Estimated by a model fitted to DFT

When a Sc atom occupying a Hf lattice site next to interstitial Li (Sc_Hf–Li_i) in monoclinic ordered Hf0.5Zr0.5O2 (Pc) (modeled as an ordered alloy) is calculated with estimated HSE06, the E_bind (Sc_Hf^{0} + Li_i^{+} → (Sc_Hf-Li_i)^{+}, positive means attraction) is 0.24 eV.

We ran estimated HSE06 on a Cu atom occupying an In lattice site next to an In antisite on the O site (Cu_In–In_O) in bixbyite indium oxide (Ia-3) and found that its E_bind (Cu_In^{0} + In_O^{3+} → (Cu_In-In_O)^{3+}, positive means attraction) is 4.33 eV.

We ran ML-r2SCAN on diffusion of interstitial Mo in 4H-silicon carbide (P63mc) (charge state +2) and found that its migration barrier is 2.98 eV.

We ran surrogate HSE06 on substitutional Ba next to substitutional Pt (Ba_Si–Pt_Si) in diamond cubic silicon and found that its E_bind (Ba_Si^{+} + Pt_Si^{+} → (Ba_Si-Pt_Si)^{2+}, positive means attraction) is 1.41 eV.

We ran ML-predicted HSE06 on diffusion of interstitial S in wurtzite beryllium oxide (P63mc) (charge state +2) and found that its migration barrier is 1.37 eV.

When Ti migration by the vacancy mechanism in CoSi2 (Fm-3m) (fluorite-type, on Si's site, paired with a vacancy of Si) is calculated with ML-estimated r2SCAN, the migration barrier is 2.14 eV.

We ran estimated HSE06 on a B atom occupying a Hf lattice site next to an O self-interstitial (B_Hf–O_i) in monoclinic hafnium oxide (remark: shallow levels aren't counted) and found that its charge-state transition level (2+/+) referenced to the VBM is 0.55 eV.

We ran estimated HSE06 on a Ga antisite on the Sb site next to a Nb atom occupying a Ga lattice site (Ga_Sb–Nb_Ga) in zinc-blende gallium antimonide and found that its E_bind (Ga_Sb^{0} + Nb_Ga^{0} → (Ga_Sb-Nb_Ga)^{0}, positive means attraction) is 0.47 eV.

We ran ML-estimated HSE06 on a Be atom occupying an Al lattice site next to interstitial Cr (Be_Al–Cr_i) in wurtzite aluminum nitride (remark: shallow levels aren't counted) and found that its charge-state transition level (3+/2+) under the CBM is 5.45 eV.

We ran ML-estimated HSE06 on In migration by the interstitial mechanism in CaF2 (Fm-3m) (fluorite-type, charge +3) and found that its migration barrier is 2.27 eV.

We ran ML-HSE06 on In on Ga's site next to Mg on Ga's site in zinc-blende GaP (F-43m) and found that its E_bind (In_Ga^{0} + Mg_Ga^{-} → (In_Ga-Mg_Ga)^{-}, positive means attraction) is 0 eV.

When a C atom occupying a Ga lattice site next to a Si atom occupying an O lattice site (C_Ga–Si_O) in beta-gallium oxide is calculated with surrogate HSE06, the E_bind (C_Ga^{+} + Si_O^{5+} → (C_Ga-Si_O)^{6+}, positive means attraction) is 1.01 eV.

We ran ML-estimated HSE06 on an Al atom occupying a Zr lattice site next to interstitial N (Al_Zr–N_i) in baddeleyite (zirconia) and found that its E_bind (Fermi level at the host's own trapped hole's level, positive means attraction) is 2.26 eV.

We ran ML-predicted HSE06 on a Ge atom occupying a La lattice site next to an In atom occupying a La lattice site (Ge_La–In_La) in A-type lanthanum oxide (remark: shallow levels aren't counted) and found that its charge-state transition level (3-/5-) referenced to the VBM is 4.88 eV.

When a Ge atom occupying a Zn lattice site next to a Sc atom occupying a Zn lattice site (Ge_Zn–Sc_Zn) in wurtzite zinc oxide is calculated with surrogate HSE06, the E_bind (Ge_Zn^{2+} + Sc_Zn^{+} → (Ge_Zn-Sc_Zn)^{3+}, positive means attraction) is -0.87 eV.

When diffusion of the Re_Mg-v_Mg complex in rock-salt magnesium oxide (Fm-3m) (charge state +1) is calculated with estimated r2SCAN, the migration barrier is 3.5 eV.

We ran ML-predicted HSE06 on a Si atom occupying an O lattice site next to interstitial K (Si_O–K_i) in sapphire (alumina) and found that its E_bind (neutral pair from neutral constituents, positive means attraction) is 4.77 eV.

When a Mg atom occupying a Zn lattice site next to a missing Se atom (Mg_Zn–v_Se) in zinc-blende ZnSe (F-43m) is calculated with surrogate HSE06, the E_bind (neutral pair from neutral constituents, positive means attraction) is 0.27 eV.

When a C atom occupying an O lattice site next to a Te atom occupying an O lattice site (C_O–Te_O) in cubic scandium oxide is calculated with estimated HSE06 (remark: shallow levels aren't counted), the charge-state transition level (0/2-) referenced to the VBM is 4.04 eV.

When Ta on Mo's site next to Ta on Mo's site in 2H-MoS2 (P63/mmc) is calculated with ML-HSE06, the E_bind (Ta_Mo^{-} + Ta_Mo^{-} → (Ta_Mo-Ta_Mo)^{2-}, positive means attraction) is -0.54 eV.

We ran estimated HSE06 on a Ca atom occupying a Ga lattice site next to an In atom occupying a Ga lattice site (Ca_Ga–In_Ga) in ZB gallium arsenide and found that its E_bind (Ca_Ga^{-} + In_Ga^{0} → (Ca_Ga-In_Ga)^{-}, positive means attraction) is -0.05 eV.

We ran estimated HSE06 on interstitial F next to interstitial vanadium in hexagonal gallium nitride and found that its E_bind (Fermi energy at the conduction band edge, positive means attraction) is 0.79 eV.

When N on O's site next to Na on Si's site in alpha-quartz SiO2 (P3221) is calculated with surrogate HSE06 (remark: shallow levels aren't counted), the charge-state transition level (3-/4-) referenced to the VBM is 5.87 eV.

When a Sc atom occupying a B lattice site next to a Si atom occupying a B lattice site (Sc_B–Si_B) in cubic boron nitride is calculated with ML-HSE06, the E_bind (Sc_B^{0} + Si_B^{+} → (Sc_B-Si_B)^{+}, positive means attraction) is -0.06 eV.